Estimates for ideal, clean interfaces

surrogate r2SCAN+rVV10 predicts that SrSn (111) (Cmcm)/ZnGa$_2$S$_4$ (100) (I-4) (remark: this method failed a lab check: work of separation) has an interfacial work of separation of 1 J/m2.
surrogate r2SCAN+rVV10 predicts that NiS (10-11) (R3m)/Pd$_2$Si (0001) (P-62m) has an interfacial work of separation of 1.8 J/m2.
surrogate r2SCAN+rVV10 gives GdSb (100) (Fm-3m)/Cu$_3$Au (111) (Pm-3m) an interfacial work of separation of 1.9 J/m2.
surrogate r2SCAN+rVV10 gives TiTe$_2$ (0001) (P-3m1)/ZrNi$_3$ (10-11) (P6$_3$/mmc) an interfacial work of separation of 1.9 J/m2.
surrogate r2SCAN+rVV10 predicts that RhSi (100) (P2$_1$3)/Co$_2$B (101) (I4/mcm) has an interfacial work of separation of 3.7 J/m2.
surrogate r2SCAN+rVV10 predicts that P-3m1 Sb2Te(0001) on Fm-3m ZrB12(111) has an interfacial work of separation of 1.2 J/m2.
surrogate r2SCAN+rVV10 predicts that Pm-3m Sr3SnO(110) on Cc Cu2SiS3(010) (remark: this method failed a lab check: work of separation) has an interfacial work of separation of 1.5 J/m2.
surrogate r2SCAN+rVV10 predicts that NbSb$_2$ (001) (C2/m)/Sr$_2$GeSe$_4$ (010) (Ama2) (remark: this method failed a lab check: work of separation) has an interfacial work of separation of 1 J/m2.
surrogate r2SCAN+rVV10 predicts that Y$_3$Ge$_5$ (001) (Fdd2)/PtGe$_2$ (110) (Pnnm) has an interfacial work of separation of 1.7 J/m2.
surrogate r2SCAN+rVV10 gives TiN (100) (Fm-3m)/TiGe$_2$ (111) (Fddd) an interfacial work of separation of 1.1 J/m2.
surrogate r2SCAN+rVV10 gives Ti$_2$O$_3$ (0001) (R-3c)/Pt (111) (Fm-3m) an interfacial work of separation of 3.5 J/m2.
surrogate r2SCAN+rVV10 gives RuAl (110) bonded to orthorhombic perovskite-type NaTaO$_3$ (001) (remark: this method failed a lab check: a work of adhesion's change between two substrates) an interfacial work of separation of 1.4 J/m2.
surrogate r2SCAN+rVV10 predicts that Yb (110) (Fm-3m)/NaI (110) (Fm-3m) (remark: this method failed a lab check: work of separation) has an interfacial work of separation of 0.4 J/m2.
surrogate r2SCAN+rVV10 gives Mo (110) bonded to ZrO$_2$ (001) (baddeleyite type) (remark: this method failed a lab check: a work of adhesion's change between two substrates) an interfacial work of separation of 2.2 J/m2.
surrogate r2SCAN+rVV10 gives Ga (010) bonded to anti-CdI2-type Nb$_2$C (01−11) (remark: this method has passed no lab check, and failed one on pairs that react) an interfacial work of separation of 2.8 J/m2.
surrogate r2SCAN+rVV10 gives LiPb (11-20) (R-3m)/Ti$_2$O (0001) (P-3m1) an interfacial work of separation of 2.2 J/m2.